trigonal Al2UO6 in P321 | ML-DFT-HSE06 | estimated energy band gap 3.6 eV
CdSiP2 in I-42d | ML-DFT-r2SCAN | total (electronic + ionic) dielectric constant 12
monoclinic BaVTe3 in Cc | ML-DFT-r2SCAN | shear modulus μ 11 GPa
(11-1)-oriented monoclinic SrAl10O16 surface in Cm | ML-DFT-r2SCAN | surface energy 1.6 J/m²
trigonal Al9Ge6PdPt2O9 in P-3m1 | ML-DFT-r2SCAN | intrinsic resistivity at 300 K 24 uOhm cm
a-Hf0.45Zr0.29Si0.26O2 | ML-r2SCAN+rVV10 (remark: a learned potential made the glass) | Young's modulus 118 GPa
orthorhombic YCrSe3 in Pnma, neutral Y-site vacancy, under yttrium-rich conditions | ML-DFT-r2SCAN | E_f 6.2 eV
tetragonal Gd4SnBi2 in I-42d | ML-r2SCAN+rVV10 | formation energy from the elements -0.9 eV atom⁻¹
tetragonal TeSrO4 in I4_1md, interchange of one Te atom and one Sr atom, charge: 0 | ML-r2SCAN+U | energy cost of swapping two nearby atoms 4.7 eV
hexagonal Sc in P6_3/mmc, isolated Mn solute atom | ML-DFT-r2SCAN | impurity solution energy relative to its pure element 0.3 eV
(110)-oriented monoclinic Sr7Ru4O19 surface in C2/m | ML-DFT-r2SCAN | surface energy 0.7 J/m²
triclinic Sc5Ti10V5Se12O18 in P1 | ML-DFT-HSE06 | estimated energy band gap 1.2 eV
tetragonal Ba5Sm8Mn4O21 in I4/m | ML-r2SCAN+U and HSE06 | total (electronic + ionic) dielectric constant 24
monoclinic Gd2Sc9AlO18 in Pm | ML-DFT-r2SCAN | total (electronic + ionic) dielectric constant 19
amorphous Sr59Si27Mg14 oxide | ML-DFT-r2SCAN (remark: a learned potential made the glass) | formation energy per atom -3.1 eV atom⁻¹
Re(0001)/rutile-type SnO2(110) interface | ML-r2SCAN+rVV10 with HSE06 band edges | n-type Schottky barrier height -0.1 eV
amorphous Al73Hf27 oxide | ML-r2SCAN+rVV10 (remark: a learned potential made the glass) | formation energy per atom -3.4 eV atom⁻¹
monoclinic Y4Ge9Te2PtS10 in P2/m | ML-r2SCAN+rVV10 | plasma frequency 1.5 eV
orthorhombic CdZnSeS in Pca2_1, Cd-on-Se antisite | ML-r2SCAN with HSE06 band edges (remark: further charges may be stable) | acceptor level (−/0) above Ev 2.3 eV
orthorhombic CoCrF5 in Immm | ML-DFT-HSE06 | estimated energy band gap 4.6 eV
rhombohedral MgAl2Fe4Pd14 in R-3m | ML-DFT-r2SCAN | formation energy from the elements -0.4 eV atom⁻¹
As(0001) [R-3m]/Ni(111) [Fm-3m] | ML-r2SCAN+rVV10 (remark: this method failed a lab check) | interface separation energy 2.0 J/m²
monoclinic Li3Hg2Zn7In3Se15 in Cm | ML-DFT-HSE06 | estimated energy band gap 1.7 eV
(110)-oriented tetragonal TlAgHgCdS4 surface in P-42c | ML-DFT-r2SCAN | surface energy 0.3 J/m²